Estimates for ideal, clean interfaces

estimated r2SCAN+rVV10 gives R-3m MgAl2Se4 (0001)/P3121 aluminum arsenate (0001) a work of separation of 0.3 J/m². estimated r2SCAN+rVV10 gives Pmmn Cu3Al (100)/Cmce gallium (100) a work of separation of 2.3 J/m². estimated r2SCAN+rVV10 gives Fm-3m Au(111) on P-4m2 InGaSb2(100) [zincblende (110)] (remark: this method failed a lab check: work of separation) a work of separation of 1.3 J/m². estimated r2SCAN+rVV10 gives I-43m Pd16S7 (110)/F-43m ZrCoBi (110) (remark: this method failed a lab check: work of separation) a work of separation of 2.8 J/m². estimated r2SCAN+rVV10 gives Pbcn calcium metaniobate (010)/Pnnm osmium diphosphide (010) a work of separation of 0.8 J/m². estimated r2SCAN+rVV10 gives F-43m aluminum phosphide (110)/R-3m NaHoS2 (10-14) a work of separation of 0.8 J/m². estimated r2SCAN+rVV10 predicts that P63/mmc Hf3Al3C5 (0001)/Pm-3m polonium (100) has a work of separation of 2.1 J/m². estimated r2SCAN+rVV10 gives Sr-terminated strontium stannate (010) (orthorhombic perovskite structure) with a copper (111) overlayer (remark: this method failed a lab check: a work of adhesion's change between two substrates) a work of separation of 1.1 J/m².